A fitted model's guesses for materials that may not exist (not calculations)

Calculations on orthorhombic Zn2SnF6 (Fmmm) with ML-r2SCAN+rVV10 yield a vibrational free energy F_vib at T = 1000 K of -341 meV per atom. Calculations on orthorhombic Sn4GeS2 (Cmcm) with ML-r²SCAN yield a vibrational free energy F_vib at T = 1000 K of -470 meV per atom. With ML-r²SCAN, we obtain for orthorhombic ZrCoRh (I222) a vibrational free energy F_vib at T = 1000 K of -396 meV per atom. With ML-r²SCAN, we obtain for orthorhombic CaAgCO3 (Ibca) a vibrational free energy F_vib at T = 1000 K of -220 meV per atom.